Output of a DFT surrogate for known or invented materials (not simulated directly):

We ran ML-r2SCAN+rVV10 on a-Si0.71Al0.29O1.01N0.57 (remark: a learned potential made the glass) and found that its Young's modulus is 147 GPa. When Fm-3m LaN(100) on Fm-3m RbF(100) is calculated with ML-r2SCAN+rVV10 with HSE06 band edges, the valence offset (film less substrate) is 5.74 eV. When an YSi2(10-11) (P6/mmm)/Bi4Te3(10-11) (R-3m) stack is calculated with ML-r2SCAN+rVV10 with HSE06 band edges (remark: this method failed a lab check), the electron barrier is 0.02 eV. We ran ML-r2SCAN+rVV10 with HSE06 band edges on TlSbTe2(10-14) (R-3m)/IrP3(100) (Im-3) and found that its valence offset (film less substrate) is -0.50 eV. We ran ML-RPBE on the (1-20) surface of VFe2Cu6Mo6 in P-1 and found that its adsorption energy of OH by RPBE is -1.04 eV. When intermetallic Zr4Mn4Al7 in I4/mmm is calculated with ML-DFT (r2SCAN), the energy of formation is -0.46 eV per atom. We ran ML-r2SCAN+rVV10 on a-ZrO2-SiO2-Ta2O5-Y2O3 (molar ratio 57.8:31.1:7.2:3.9) (remark: a learned potential made the glass) and found that its formation energy is -3.38 eV/atom. When nickel indium silicide (Ni4InSi) in Pnma is calculated with ML-DFT-PBEsol, the energy of formation is -0.35 eV per atom. When a film of Hf5Al3N(10-10) (P63/mcm) on InN(110) (F-43m) is calculated with ML-r2SCAN+rVV10 (remark: this method failed a lab check), the work of separation is 3.31 J/m². When a crystalline Zr3W electrode on amorphous ZrO2, with 4.5 O/nm² at the interface is calculated with ML-DFT (r2SCAN) (remark: a learned potential made the glass; this method failed a lab check), the effective work function is 3.59 eV. When the AuAl2(111)/1L-MoTe2 junction is calculated with ML-r2SCAN+rVV10 with HSE06 band edges (remark: this method failed a lab check), the electron barrier is 0.54 eV. When a Se-for-Br substitution (SeBr) in SnBrF in P212121 is calculated with ML-hybrid DFT (HSE06) (remark: further charges may be stable), the transition level above valence band (0/-1) is 1.03 eV. We ran ML-DFT (r2SCAN) on Rb3BF6 in C2/m and found that its mean electron mass is 0.58 electron masses. When a Nb3Te4(10-10) (P63/m)/K2PtS2(011) (Immm) stack is calculated with ML-r2SCAN+rVV10 with HSE06 band edges (remark: this method failed a lab check), the electron barrier is 0.79 eV. We ran ML-r2SCAN+rVV10 on a film of Co2AlSi2(0001) (P-3m1) on W(100) (Pm-3n) (remark: this method failed a lab check) and found that its work of separation is 4.58 J/m². We ran an ML model of the study of adsorption in HSE06 (starting from r2SCAN's structures) on the (0 0 1) face of zirconium tantalum carbide (ZrTaC2) in P4/mmm and found that its adsorption energy of H by HSE06 is -0.03 eV. We ran ML-r2SCAN with hybrid band edges on the Ge/amorphous Hf0.7Al0.3O1.13N0.48 interface (remark: a learned potential made the glass; this method failed a lab check) and found that its electron barrier is 2.09 eV. We ran ML-r2SCAN+rVV10 on cesium sodium indium phosphide (Cs2NaInP2) in Ibam and found that its static permittivity is 11.8. When yttrium plutonium vanadium boride (YPuV4B12) in P-1 is calculated with ML-DFT (r2SCAN), the resistivity at 300 K is 39.7 μΩ cm. When a-Si0.58Sr0.42ON0.39 is calculated with an ML model of a learned potential, the density is 3.53 g/cm³. When cesium potassium cadmium sulfide (Cs2K2Cd3S5) in P-1 is calculated with ML-DFT (r2SCAN), the mean electron mass is 0.32 electron masses. When a Rb2Ag(H2P2Mo7)2·2H2O(0 1 0) slab in P-1 is calculated with ML-DFT (r2SCAN), the surface energy is 0.27 J/m². When K2TaTi2InPt3 in Pmmm is calculated with ML-DFT (r2SCAN), the bulk modulus is 43.5 GPa. We ran ML-r2SCAN+rVV10 on the (01-12) face of calcium silver iodide (CaAgI3) in R-3 (from the bulk band edges) and found that its ionization potential is 6.42 eV.